Learned estimates of DFT results for known or invented materials

ML-r2SCAN+U run on triclinic Y₅Mn₂Fe₃CuO₁₈ (space group P1̄, no. 2) finished: zero-point vibrational energy (ZPVE) = 64.7 meV atom⁻¹
ML-r2SCAN shifted to the HSE06 gap run on tetragonal Pb₃MgS₄ (space group P4/mmm, no. 123) finished: ideal solar cell efficiency for a 0.5 μm thick absorber with direct absorption only = 20.6 %
ML-r2SCAN meta-GGA run on monoclinic Pt₂FePb (space group C2/m, no. 12) finished: abs(P(E_F)) = 17.6 %
ML-r2SCAN+rVV10 run on monoclinic C₁₀H₁₀K₂O₈Te₂ (space group P2₁/c, no. 14) finished: E_CB2 − E_CB1 = 0.01 eV
ML-r2SCAN meta-GGA run on TaMo4C (space group P4/mmm) finished: ħω_p (max) = 6.15 eV
ML-r2SCAN+U+rVV10 run on hexagonal Pd₃BrCl₃ (space group P6₃/m, no. 176) finished: minimum plasma frequency = 0.66 eV
ML-r2SCAN meta-GGA run on CaY3Pt4 (space group I4/mmm) finished: dip position in the reflection spectrum = 437 nm
ML-r2SCAN+U and HSE06 run on trigonal BaCoBiO₆ (space group P312, no. 149) finished: single-crystal elastic constant C13 = 52 GPa
ML-r2SCAN+rVV10 run on P4/mmm FePd(100) on Pm-3m BaZrO3(100) finished: minimum interfacial distance = 2.03 Å
ML-r2SCAN+rVV10 shifted to the HSE06 gap run on Fr2CaBr2Cl2 (space group I4/mmm) finished: Δn at 589 nm = 0.0136
ML-r2SCAN+rVV10 run on monoclinic K₃YSi₃S₂₄ (space group C2/m, no. 12), T = 300 K finished: lattice thermal conductivity along [001] = 0.47 W/(m·K)
ML-r2SCAN+rVV10 run on KAg2VS4 (space group Ama2) finished: E_coh = 3.83 eV/atom
ML-r2SCAN meta-GGA run on ZnTeF6 (space group R-3) finished: sub-bandgap reflectance = 0.0612
ML-HSE06 hybrid DFT run on tetragonal Ca₃Fe₂O₆ (space group I4/mmm, no. 139) finished: sub-bandgap reflectance = 0.119
ML-r2SCAN+U run on triclinic Sr₂LaMoO₆ (space group P1̄, no. 2) finished: valence-band separation E_v1 − E_v2 within the VBM spin channel = 1.374 eV
ML-r2SCAN+U+rVV10 run on orthorhombic Rb₃V₂Cl₉ (space group Imm2, no. 44), T = 300 K finished: median free path ℓ of the phonons that carry heat = 6.2 nm